All results below come from a machine-learned surrogate that estimates what the named method would give; none is a calculation or measurement. Some random noise has been added.

What does ML-estimated HSE06 give for the neutral-pair binding energy (positive when the pair is more stable than its separate neutral parts) of an interstitial N atom in the first coordination shell of an extra Fe atom between lattice sites in germanium? 2.55 eV.
ML-estimated HSE06 predicts the total neutral-cluster binding energy for a vacancy whose nearest neighbours include one Sb and two Mg in Ge to be about 4.8 eV.
This section concerns a monovacancy with four Be substituted in its first shell in germanium after capturing one Ni atom in an interstitial position, whose interstitial detachment energy (cost of moving the added interstitial far from the cluster, all species neutral) in ML-estimated HSE06 is 1.2 eV.
Turning to a single Ag interstitial bound to a dopant-vacancy complex of composition P2V in silicon (remark: all defects neutral), the ML-estimated HSE06 incremental interstitial binding energy amounts to about 3.94 eV.
